Learned estimates of DFT results for materials that may not exist

crystal  symmetry  theory  result
Zn2AlP5  I-4  ML-r2SCAN  r2SCAN electronic dielectric constant 9.1
sillenite bismuth silicon oxide  -  ML-r2SCAN  high-frequency relative permittivity 5.54
LiLa2TaO6  P2_1/c, No. 14  ML-HSE06  high-frequency relative permittivity 4.14
Cs2VSe3  C2/m, No. 12  ML-r2SCANh  high-frequency relative permittivity 4.02